Approximate values from a learned model for possibly hypothetical materials (not simulated directly).

- monoclinic SnZnInRbTe4 [#15], (001)-oriented surface: ML-r²SCAN ionization energy 4.28 eV
- Pmn21 Cu2HgSiS4(110) on I-4 Cu2ZnSnS4(001), fit 2: ML-r2SCAN+rVV10 with HSE06 band edges valence offset (film less substrate) -0.34 eV
- tetragonal NiZn2O2F2 [#139]: ML-r²SCAN mean electron mass 0.37 m_e
- In0.75Ga0.25As0.4375P0.5625/InP heterojunction, strained to GaAs (001): ML-HSE06 with spin–orbit coupling (remark: this method failed a lab check) hole barrier from the first layer into the second 0.23 eV